Rough figures, taken from calculations and perturbed at random.

The approximate r²SCAN+rVV10 with HSE06 band edges prediction for the valence band offset E_v(SrHCl) − E_v(SiC) of SiC(110) [F-43m] with a SrHCl(001) overlayer is -1.1 eV.
Modelling Ag2GeS3(010) with a Ca3GeO(110) overlayer with approximate r²SCAN+rVV10 with HSE06 band edges, one finds that the valence band offset E_v(Ca3GeO) − E_v(Ag2GeS3) is about 1.2 eV.
Approximate r²SCAN+rVV10 with HSE06 band edges predicts the valence band offset E_v(Sb2TeSe2) − E_v(B) for B(01-12) with a Sb2TeSe2(0001) overlayer to be 0.29 eV.
In the case of CaCl2(110) with a CdTe(110) overlayer, the valence band offset E_v(CdTe) − E_v(CaCl2) from approximate r²SCAN+rVV10 with HSE06 band edges is 2.45 eV.
In the case of R-3m Sb2Te3(0001) on Pca21 HfO2(100), the valence band offset E_v(Sb2Te3) − E_v(HfO2) from approximate r²SCAN+rVV10 with HSE06 band edges is 3.5 eV.
